Neither calculated nor measured, every value below is a machine-learned model's estimate of what the named method would find. Some random noise has been added.

Method: surrogate r2SCAN; property: segregation energy (dopant energy at the best interface site minus that inside the semiconductor); structure: the sulfur interstitial sitting between the VN film and the Si(110) surface (remark: an idealized interface); value: -2.2 eV.
Entry for the Lu3Si5/Ge(111) heterointerface hosting the As_Ge substitutional defect (remark: an idealized interface): surrogate r2SCAN bulk-to-interface segregation energy = -1.75 eV.
As for sodium at an interstitial site located at the Si(100)/Lu boundary (remark: an idealized interface), the interface segregation energy (referenced to the dopant inside the semiconductor, negative if the best interface site attracts it) with surrogate r2SCAN comes out at -1.39 eV.
Note that the surrogate r2SCAN interfacial segregation energy (energy at the preferred interface site, taking the semiconductor interior as zero) for substitutional tin on the Si site where Fe3Si (D03) meets SiGe(110) (remark: an idealized interface) is about -0.12 eV.
We report the surrogate r2SCAN bulk-to-interface transfer energy (dopant energy at the best interface site minus that in the semiconductor) for an extra lithium atom between lattice sites in the interfacial region of PdIn/Ge(100) (remark: an idealized interface) as -0.35 eV.
For one iron atom in an interstitial position where TaB2 meets Si(111) (remark: an idealized interface), we find the surrogate r2SCAN bulk-to-interface transfer energy (dopant energy at the best interface site minus that in the semiconductor) to be -2.1 eV.
Property: segregation energy (best interface site versus semiconductor bulk, negative values favour pile-up); system: interstitial nickel where Y (hcp) meets Si(110) (remark: an idealized interface); surrogate r2SCAN value: about -1.8 eV.
Within the surrogate r2SCAN approximation, the interfacial segregation energy for a substitutional nitrogen atom at an interface site in the Ca (fcc)/Si(110) stack (remark: an idealized interface) takes the value -2.4 eV.
Method: surrogate r2SCAN; property: interface segregation energy (referenced to the dopant inside the semiconductor, negative if the best interface site attracts it); structure: one selenium atom in place of a host Si atom located at the SiGe(110)/Ti5Ge3 (Mn5Si3 type) boundary (remark: an idealized interface); value: -3.02 eV.
The segregation energy per atom (most stable interface position minus a position inside the semiconductor) that surrogate r2SCAN assigns to LaIr5 on Si(111) with the zirconium interstitial at the interface (remark: an idealized interface) is about -2.2 eV.
Method: surrogate r2SCAN; property: interface segregation energy (referenced to the dopant inside the semiconductor, negative if the best interface site attracts it); structure: Tl (hcp) on Ge(111) with an interstitial manganese atom at the interface (remark: an idealized interface); value: -1.6 eV.
Going by surrogate r2SCAN, the segregation energy (minimum dopant energy over interface sites minus its energy within the semiconductor) for an extra gold atom between lattice sites at the interface that Si(110) forms with Ta (bcc) (remark: an idealized interface) should be -3.04 eV.
Based on surrogate r2SCAN, the interfacial dopant segregation energy for the Er5Si3/Si(111) interface with ruthenium at an interstitial site (remark: an idealized interface) is estimated at -2.7 eV.
